Neural-network predictions for materials that may not exist.

[ML-r2SCAN+U] In2GaCoO6 in P2/m, no. 10: shear modulus G = 81 GPa
[ML-r2SCAN meta-GGA] Au4TiMg2Y in P4/mmm, no. 123: shear modulus G = 31.4 GPa